# Output of a DFT surrogate for possibly hypothetical materials

* Al2Ni2Si3 (Cmcm), (100) surface: ML-RPBE E_ads of CO (RPBE) -0.72 eV
* Ag4 Au3 In2 (#12): ML-DFT (r2SCAN) modulus of rigidity (G) 21.4 GPa